Predictions of a model fitted to DFT for known or invented materials (not simulated directly)

Within ML-r2SCAN+U, the cobalt oxide Co3O4 (Cmmm, no. 65) (T/K = 300) is found to have a lattice thermal conductivity κl in the absence of isotopic disorder of 53 W/(m·K).